These calculated values have been blurred a little, so none is exact

crystal  space group  system  theory  result
ZnTe  -  Si interstitial with charge +2, zinc-blende  approximate HSE06  migration barrier (in all three dimensions) 1.57 eV
La2O3  P-3m1  sulfur hopping via vacancies, hexagonal, on O's site, paired with a vacancy of O, charge +2  approximate r2SCAN  migration barrier (within the (0 0 1) plane) 2.14 eV
BN  -  Mg interstitial in charge state +2, hexagonal  approximate r2SCAN  activation energy for migration (within the (0 0 1) plane) 1.05 eV
CaF2  Fm-3m  vacancy-mediated Cl_F (V_F partner), q = +1, fluorite-type  approximate HSE06  hopping barrier for long-range diffusion (in all three dimensions) 0.62 eV